Estimated by a model fitted to DFT

At the ML-predicted hybrid DFT (HSE06) level, Na at an interstitial site paired with Cu at an interstitial site in orthorhombic hafnia (Pca21) (remark: shallow levels aren't counted) shows an E(2-/4-) - E_VBM of 6.05 eV.